Estimated by a model fitted to DFT

formula; space group; case; functional; remark; result
monoclinic HfO2; P21/c; first-neighbour pair formed by Ba substituting for Hf and the N_i defect; ML-predicted HSE06; shallow levels aren't counted; +3/+1 level, VBM-referenced 0.85 eV
α-quartz SiO2; P3221; nearest-neighbor pair of interstitial Cu and a V_O vacancy; ML-estimated HSE06; shallow levels aren't counted; E(+1/0) − E_VBM 5.53 eV